Estimates from a network trained on simulations for possibly hypothetical materials

Ca4Tl4S5O5 (space group P1) was studied in ML-r2SCAN+rVV10, where its minimum lattice thermal conductivity equals 0.512 W m⁻¹ K⁻¹.

Within ML-r²SCAN, Mn3PtAu2In3 (space group #189) (remark: probably metallic, and in good metals electrons carry most of the heat) is found to have a minimum lattice thermal conductivity of 0.560 W m⁻¹ K⁻¹.

Mg14ZrSn (space group #38) was studied in ML-r²SCAN (remark: probably metallic, and in good metals electrons carry most of the heat), where its minimum lattice thermal conductivity equals 0.801 W m⁻¹ K⁻¹.

Within ML-r²SCAN, Sm11S4 (space group #12) (remark: probably metallic, and in good metals electrons carry most of the heat) is found to have a minimum lattice thermal conductivity of 0.453 W m⁻¹ K⁻¹.

Within ML-r²SCAN, Ta4GePC2 (space group #187) (remark: probably metallic, and in good metals electrons carry most of the heat) is found to have a minimum lattice thermal conductivity of 1.15 W m⁻¹ K⁻¹.

Ni2Pd9Sn (space group #123) was studied in ML-r²SCAN (remark: probably metallic, and in good metals electrons carry most of the heat), where its minimum lattice thermal conductivity equals 0.828 W m⁻¹ K⁻¹.

Ca6B12Ir8Pt4Au3 (space group #194) was studied in ML-r²SCAN (remark: probably metallic, and in good metals electrons carry most of the heat), where its minimum lattice thermal conductivity equals 0.97 W m⁻¹ K⁻¹.

Within ML-r²SCAN, S7TaAl2 (space group #139) (remark: probably metallic, and in good metals electrons carry most of the heat) is found to have a minimum lattice thermal conductivity of 0.647 W m⁻¹ K⁻¹.